Estimates for ideal, clean interfaces

* orthorhombic Ag3PS4 (100)/zircon-type YVO4 (100): surrogate r2SCAN+rVV10 work per unit area to separate the interface into two free surfaces 0.59 J m-2
* Pb (001) on PdCoO2 (01−12) (delafossite structure): surrogate r2SCAN+rVV10 (remark: this method has passed no lab check, and failed one on pairs that react) reversible work per unit area to separate the interface into two free surfaces 1.23 J m-2
* Pm-3m HoHg(100) on P42/nmc ZrO2(100): surrogate r2SCAN+rVV10 (remark: this method failed a lab check: work of separation) work per unit area to separate the interface into two free surfaces 2.09 J m-2
* RuAl(110) on RuB2(110) (ruthenium diboride structure): surrogate r2SCAN+rVV10 (remark: this method has passed no lab check, and failed one on pairs that react) reversible work per unit area to separate the interface into two free surfaces 4.26 J m-2
* P-43m Cu3TaS4(110) on Pnma NaMgF3(001): surrogate r2SCAN+rVV10 work per unit area to separate the interface into two free surfaces 0.64 J m-2
* pyrochlore Gd2Ti2O7 (110)/cubic CuBr (110): surrogate r2SCAN+rVV10 work per unit area to separate the interface into two free surfaces 0.46 J m-2
* cubic Rb2S (110)/tetragonal MnF2 (100): surrogate r2SCAN+rVV10 work per unit area to separate the interface into two free surfaces 0.74 J m-2
* Pm-3m SrTl(110) on Pm-3m SrTiO3(110): surrogate r2SCAN+rVV10 (remark: this method failed a lab check: work of separation) work per unit area to separate the interface into two free surfaces 1.64 J m-2
* orthorhombic PtGe2 (101)/cubic RbF (100): surrogate r2SCAN+rVV10 (remark: this method failed a lab check: work of separation) work per unit area to separate the interface into two free surfaces 0.45 J m-2
* cubic LaS (100)/orthorhombic SrNbO3 (101): surrogate r2SCAN+rVV10 work per unit area to separate the interface into two free surfaces 2.23 J m-2
* Ag (001) on Mo2C (101) (ζ-Fe2N structure): surrogate r2SCAN+rVV10 (remark: this method has passed no lab check, and failed one on pairs that react) reversible work per unit area to separate the interface into two free surfaces 2.53 J m-2
* cubic ZnGa2O4 (110)/cubic LiBr (100): surrogate r2SCAN+rVV10 work per unit area to separate the interface into two free surfaces 0.82 J m-2